At the ML-r²SCAN, quasi-harmonic to first order level, trigonal LiB8N8 (No. 156) shows a direction-averaged linear expansion coefficient αL(300 K) computed with the r2SCAN functional of 4.4 10⁻⁶/K.
At the ML-r²SCAN, quasi-harmonic to first order level, monoclinic TaLuO4 (No. 15) shows a direction-averaged linear expansion coefficient αL(300 K) computed with the r2SCAN functional of 8.3 10⁻⁶/K.
According to ML-r²SCAN, quasi-harmonic to first order, tetragonal Rh5Pd4 (No. 139) has a direction-averaged linear expansion coefficient αL(300 K) computed with the r2SCAN functional of 10.4 10⁻⁶/K.
According to ML-r²SCAN, quasi-harmonic to first order, monoclinic Ca2SiO4 (No. 14) has a direction-averaged linear expansion coefficient αL(300 K) computed with the r2SCAN functional of 11.5 10⁻⁶/K.